# Output of a DFT surrogate for possibly hypothetical materials

Calculations on Li6Mg7HfP8 [F-43m] with ML-r2SCAN yield an orientation-averaged linear expansion coefficient α(300 K) of 13.4 10⁻⁶/K. Calculations on K2TeSe3 [P21/c] with ML-r2SCAN+rVV10 yield an orientation-averaged linear expansion coefficient α(300 K) of 28.5 10⁻⁶/K. Calculations on TiB2 [P6/mmm] with ML-r2SCAN yield an orientation-averaged linear expansion coefficient α(300 K) of 5.1 10⁻⁶/K. Calculations on Ca2Ti3O8 [C2/m] with ML-r2SCAN, quasi-harmonic to first order yield a direction-averaged linear expansion coefficient αL(300 K) computed with the r2SCAN functional of 10.3 10⁻⁶/K. With ML-r2SCAN, quasi-harmonic to first order, we obtain for Hf2Rh5PtSi [R3m] a direction-averaged linear expansion coefficient αL(300 K) computed with the r2SCAN functional of 8.2 10⁻⁶/K. With ML-r2SCAN, quasi-harmonic to first order, we obtain for Ti8C3N4 [P4332] a direction-averaged linear expansion coefficient αL(300 K) computed with the r2SCAN functional of 6.1 10⁻⁶/K. With ML-r2SCAN, we obtain for SrAg2P4 [P4/n] an orientation-averaged linear expansion coefficient α(300 K) of 14.6 10⁻⁶/K. Calculations on rhombohedral ScF3 [R-3c] with ML-r2SCAN, quasi-harmonic to first order yield a direction-averaged linear expansion coefficient αL(300 K) computed with the r2SCAN functional of 19.3 10⁻⁶/K.